According to ML-r2SCAN+U shifted to the HSE06 gap, rhombohedral Ac2MgVO6 in R-3, #148 has a direct-transition absorption coefficient α(589 nm) of 0.0 per μm. According to ML-r2SCAN+rVV10 shifted to the HSE06 gap, RbTlIn2Se4 in P4/mmm has a direct-transition absorption coefficient α(589 nm) of 0.1 per μm. At the ML-r2SCAN shifted to the HSE06 gap level, cubic InTaF6 in Fm-3m, #225 shows a direct-transition absorption coefficient α(589 nm) of 0.0 per μm. At the ML-r2SCAN shifted to the HSE06 gap level, orthorhombic Al2NiF8 in I222, #23 shows a direct-transition absorption coefficient α(589 nm) of 0.0 per μm. At the ML-r2SCAN+U shifted to the HSE06 gap level, monoclinic Co6O7Br5 in C2, #5 shows a direct-transition absorption coefficient α(589 nm) of 10.5 per μm. According to ML-r2SCAN+rVV10 shifted to the HSE06 gap, monoclinic K2ZnI4 in P2_1, #4 has a direct-transition absorption coefficient α(589 nm) of 0.0 per μm. According to ML-r2SCAN+rVV10 shifted to the HSE06 gap, rhombohedral TlSrTeBr in R3m, #160 has a direct-transition absorption coefficient α(589 nm) of 0.0 per μm. At the ML-r2SCAN shifted to the HSE06 gap level, monoclinic La4Cu3WO12 in P2_1/m, #11 shows a direct-transition absorption coefficient α(589 nm) of 0.0 per μm. At the ML-r2SCAN shifted to the HSE06 gap level, Rb4Pa3TaO12 in Im-3m shows a direct-transition absorption coefficient α(589 nm) of 0.0 per μm. At the ML-r2SCAN shifted to the HSE06 gap level, monoclinic AlCuAg2Hg2Mo2O11 in P2_1, #4 shows a direct-transition absorption coefficient α(589 nm) of 0.0 per μm. At the ML-r2SCAN+rVV10 shifted to the HSE06 gap level, triclinic CsOsH2Br8 in P-1, #2 shows a direct-transition absorption coefficient α(589 nm) of 15.4 per μm. According to ML-r2SCAN+rVV10 shifted to the HSE06 gap, P7H6N2S in P21/m has a direct-transition absorption coefficient α(589 nm) of 0.0 per μm. At the ML-r2SCAN+U+rVV10 shifted to the HSE06 gap level, triclinic C6H18Mn2O16 in P-1, #2 shows a direct-transition absorption coefficient α(589 nm) of 0.0 per μm. At the ML-r2SCAN+U shifted to the HSE06 gap level, rhombohedral Li2MnGe3O8 in R-3m, #166 shows a direct-transition absorption coefficient α(589 nm) of 0.0 per μm. According to ML-r2SCAN+rVV10 shifted to the HSE06 gap, SrPb2UO6 in R3 has a direct-transition absorption coefficient α(589 nm) of 0.0 per μm. According to ML-r2SCAN+rVV10 shifted to the HSE06 gap, orthorhombic Fr5Nd10Cu3Ag2Se20 in Cmcm, #63 has a direct-transition absorption coefficient α(589 nm) of 0.2 per μm. According to ML-r2SCAN+rVV10 shifted to the HSE06 gap, B14H14ClN3O2 in P21 has a direct-transition absorption coefficient α(589 nm) of 0.0 per μm. According to ML-r2SCAN+rVV10 shifted to the HSE06 gap, Rb2CaCdP2 in Ibam has a direct-transition absorption coefficient α(589 nm) of 0.5 per μm. At the ML-r2SCAN+rVV10 shifted to the HSE06 gap level, Fr2SrCeS4 in P2/m shows a direct-transition absorption coefficient α(589 nm) of 0.0 per μm. At the ML-r2SCAN shifted to the HSE06 gap level, orthorhombic Y2Ti3O9 in Pmc2_1, #26 shows a direct-transition absorption coefficient α(589 nm) of 0.0 per μm. According to ML-r2SCAN+rVV10 shifted to the HSE06 gap, Ba8Sb3AsI4 in R-3m has a direct-transition absorption coefficient α(589 nm) of 9.4 per μm. According to ML-r2SCAN+rVV10 shifted to the HSE06 gap, orthorhombic ZrGeO3 in Pnma, #62 has a direct-transition absorption coefficient α(589 nm) of 0.0 per μm. According to ML-r2SCAN+rVV10 shifted to the HSE06 gap, tetragonal Cs6Tl2Po3W9Cl33 in I4_1/amd, #141 has a direct-transition absorption coefficient α(589 nm) of 0.7 per μm. According to ML-r2SCAN+rVV10 shifted to the HSE06 gap, tetragonal Cs2TcI5F in I4mm, #107 has a direct-transition absorption coefficient α(589 nm) of 1.7 per μm. At the ML-r2SCAN+rVV10 shifted to the HSE06 gap level, C20H16N4O4 in P-1 shows a direct-transition absorption coefficient α(589 nm) of 0.0 per μm. According to ML-r2SCAN+rVV10 shifted to the HSE06 gap, CsAgTiS3 in P21 has a direct-transition absorption coefficient α(589 nm) of 2.2 per μm. At the ML-r2SCAN+U shifted to the HSE06 gap level, tetragonal Ca6ZnFeO8 in P4/mmm, #123 shows a direct-transition absorption coefficient α(589 nm) of 0.0 per μm. At the ML-r2SCAN shifted to the HSE06 gap level, langbeinite K2Mg2(SO4)3 shows a direct-transition absorption coefficient α(589 nm) of 0.0 per μm. According to ML-r2SCAN+rVV10 shifted to the HSE06 gap, ZnIn2Te3O in P1 has a direct-transition absorption coefficient α(589 nm) of 5.6 per μm. At the ML-r2SCAN+rVV10 shifted to the HSE06 gap level, triclinic Li20H26N4NiO8 in P-1, #2 shows a direct-transition absorption coefficient α(589 nm) of 0.0 per μm. According to ML-r2SCAN shifted to the HSE06 gap, orthorhombic SrCa9Y2HfN10 in Cmcm, #63 has a direct-transition absorption coefficient α(589 nm) of 0.6 per μm. At the ML-r2SCAN shifted to the HSE06 gap level, trigonal InNaSeF6 in P312, #149 shows a direct-transition absorption coefficient α(589 nm) of 0.0 per μm.